| Crystal | Symmetry | System | Functional | Remark | Result |
|---|---|---|---|---|---|
| 1L WSSe (S side down) contacted by Zn (0001) | - | - | ML-r2SCAN+rVV10 with HSE06 band edges | this method failed a lab check | electron barrier 0.37 eV |
| Ru2B3/AlGaN2 (0001) contact | - | - | ML-r2SCAN with HSE06 band edges | this method failed a lab check | electron barrier 2.12 eV |
| SrMgCr2O8 | P-3m1, #164 | neutral oxygen vacancy, O-rich limit | ML-r2SCAN | - | formation energy 3.54 eV |
| NiHf4Te8 | P3m1 | (0001) surface | ML-r2SCAN | - | adsorption energy of F by r2SCAN 0.02 eV |
| Pm-3m LuPd(110) on F-43m AuPtSb(110) | - | - | ML-r2SCAN+rVV10 with HSE06 band edges | this method failed a lab check | electron barrier 0.38 eV |
| P2O5–BaO glass (35.1 mol% P2O5, 64.9 mol% BaO) | - | - | ML-r2SCAN with HSE06's shift | a learned potential made the glass; this method failed a lab check | predicted Tauc gap 6.29 eV |
| Zr3SeTe3 | P21/m | - | ML-r2SCAN+rVV10 | - | shear modulus 38.0 GPa |
| Cd3Mg/ZrO2 gate stack | - | - | ML-r2SCAN | a learned potential made the glass; this method failed a lab check | effective work function 3.61 eV |
| cubic Au (111) on top of rhombohedral NaHF2 (01-12) | - | - | ML-r2SCAN+rVV10 with HSE06 band edges | this method failed a lab check | electron barrier 4.41 eV |
| La0.7Al0.3S1.5/InSb | - | - | ML-r2SCAN with hybrid band edges | a learned potential made the glass; this method failed a lab check | electron barrier 2.52 eV |
| cubic Cu (110)/orthorhombic BaCu4S3 (011) stack | - | - | ML-r2SCAN+rVV10 | this method failed a lab check | work of separation 1.75 J/m² |
| Si0.71Al0.29O1.21N0.43 glass | - | - | ML-r2SCAN+rVV10 | a learned potential made the glass | density 2.68 g/cm³ |
| amorphous P21Ge21Sb9S36Se13 | - | - | ML-r2SCAN+D3 | a learned potential made the glass | predicted gap without tail states 1.68 eV |
| yttrium oxyorthogermanate (Y2GeO5) | C2/m, #12 | - | ML-G0W0 with spin-orbit coupling | - | predicted band gap 6.37 eV |
| In7Pt | Fm-3m | (110) surface | ML-r2SCAN | - | surface energy 0.42 J/m² |
| V3Ta2Si3(100) | Amm2, #38 | - | ML-RPBE | - | adsorption energy of H by RPBE -0.92 eV |
| P4/nmm BaHfN2(001) on Immm CsS(101), fit 2 | - | - | ML-r2SCAN+rVV10 with HSE06 band edges | - | valence offset (film less substrate) 1.54 eV |
| NaBiTeSe | R-3m, #166 | - | ML-r2SCAN+rVV10 | - | formation energy -0.74 eV per atom |
| ZrNi9In2(10-11) | R-3m, #166 | - | ML-r2SCAN+rVV10 | - | work function 4.36 eV |
| Ga16P53Te31 glass (at.%) | - | - | ML-r2SCAN with HSE06's shift | a learned potential made the glass; this method failed a lab check | predicted Tauc gap 0.74 eV |
| Fe5GaGe2 | P2/c, #13 | - | ML-r2SCAN | - | plasma frequency 3.72 eV |
| CaGa2 | P6/mmm, #191 | Ga–Ca antisite pair, charge: 0 | ML-r2SCAN | - | energy to exchange two nearby atoms 3.79 eV |
| In0.5Ga0.5As0.75P0.25/InAlAs (37.5% In) heterojunction (substrate: In0.25Al0.75As(001)) | - | - | ML-HSE06+SOC | this method failed a lab check | hole barrier from the first layer into the second 0.23 eV |
| Li (110) on top of TaN-terminated Ta2N (10−11) | - | - | ML-r2SCAN+rVV10 | this method failed a lab check | work of separation 2.08 J/m² |